# Output of a DFT surrogate for possibly hypothetical materials (not first-principles results)

According to ML-r²SCAN+rVV10, amorphous Ta57Sb43 oxide (remark: a learned potential made the glass) has a formation energy per atom (E_form) of -2.4 eV atom⁻¹. According to ML-r²SCAN+rVV10 with HSE06 band edges, the magnesium fluoride (100)/gallium antimonide (110) heterojunction has a VBO (MgF2 − GaSb) of -6.9 eV. According to ML-r²SCAN+rVV10 with HSE06 band edges, Ga(010) on C(001) (diamond structure) has an n-type SBH of 4.4 eV. At the ML-HSE06 + SOC level, the AlSb0.125As0.875/In0.4375Al0.4375Ga0.125As0.875P0.125 interface, coherently strained to (001)-oriented AlAs (remark: this method failed a lab check) shows a CBO (In0.4375Al0.4375Ga0.125As0.875P0.125 − AlAs0.875Sb0.125) of 0.0 eV. According to ML-r²SCAN+rVV10, SeS2Cl6 in P-1 has an enthalpy of formation of -0.4 eV atom⁻¹. At the ML-r2SCAN level, amorphous SiO2/HfO2 with an oxide layer of 75% Ho and 25% Ta (remark: a learned potential made the glass; this method failed a lab check; the HfO2 is largely crystalline) shows a threshold voltage shift of -0.23 V. According to ML-PBEsol, Mo2N4TeY3 (010) in Imm2, no. 44 has a work function φ of 3.4 eV. According to ML-r²SCAN+rVV10, I6PoRb2 in Fm-3m, no. 225 has a hole eff. mass of 1.2 m_0. At the ML-r²SCAN with HSE06 band edges level, N incorporated on the O sublattice in O2Ti in C2/m, no. 12 (remark: further charges may be stable) shows a donor level (+/0) above Ev of 1.5 eV. At the ML-r2SCAN level, Ti2ReSi2 in I4/m shows a K0 of 192 GPa. According to ML-r2SCAN, TiFeIn5 in P4/mmm has an intraband plasma frequency of 2.8 eV. According to ML-r2SCAN, La2O6Te in P2/c, no. 13 (temperature: 300) has a r2SCAN-BTE orientationally averaged lattice thermal conductivity at room temperature in the isotopically pure limit of 4 W/(m·K).